Properties predicted by machine learning for materials that may not exist (not first-principles results).

ML-r²SCAN predicts that the (102) surface plane of tetragonal Hf3Mg in P4/mmm, no. 123 has a specific surface energy of 1.70 J m-2.
ML-r²SCAN predicts that tetragonal BaAgGa6 in P4/mmm, no. 123 has an E_f of -0.33 eV/atom.
ML-DD-r²SCANH with spin-orbit coupling predicts that NbCu3O4 in P-43m has a predicted band gap of 2.27 eV.
ML-HSE06 with spin–orbit coupling predicts that the In0.8125Ga0.1875As/Al0.3125Ga0.6875Sb interface on InAs(001) (remark: this method failed a lab check) has a conduction-band edge of Al0.3125Ga0.6875Sb above that of In0.8125Ga0.1875As of 1.18 eV.
ML-r²SCAN+rVV10 predicts that ScSbIrOsS4 in P1 (temperature: 300) has a κL (avg., isotopically pure, 300 K, r2SCAN-BTE) of 6.1 W/m·K.
ML-HSE06 gives non-crystalline Te79Si13Ga8 (remark: a learned potential made the glass) a predicted Eg (without band tails) of 1.39 eV.
ML-r²SCAN gives Sr4LaMn2BiO10 in P21/c (at 300 K) an isotopically pure lattice thermal conductivity of 1.94 W/m·K.
ML-r²SCAN predicts that the (112) surface plane of tetragonal Ca2Ni4ZnAs3 in P-4m2, no. 115 has a specific surface energy of 0.98 J m-2.
ML-r²SCAN gives neutral Vac_O in monoclinic RbNdCdO3 in C2/m, no. 12 (O-rich) an E_f of 4.03 eV.
ML-r²SCAN predicts that orthorhombic Y2AuN in Cmcm, no. 63 has a shear modulus G of 50 GPa.
ML-HSE06 predicts that orthorhombic LuMgAlO4 in Pnma, no. 62 has a clamped-ion dielectric permittivity ε(∞) of 3.24.
ML-r²SCAN gives Sr2ScH7 in P21/c (at 300 K) an isotopically pure lattice thermal conductivity of 4.1 W/m·K.
ML-r²SCAN predicts that CoZn13 on diamond(001) has an interface energy of 4.05 J m-2.
ML-r²SCAN gives monoclinic Rb3Sr(PO4)2 in C2/m, no. 12 an E_f of -2.52 eV/atom.
ML-r²SCAN with HSE06's shift gives amorphous Ge20As14Te66 (remark: a learned potential made the glass; this method failed a lab check) a predicted optical band gap (Tauc) of 0.64 eV.
ML-r²SCAN+rVV10 gives BaF2 (110) deposited on CaPdF6 (01-12) (remark: this method failed a lab check) an interfacial work of separation of 0.46 J m-2.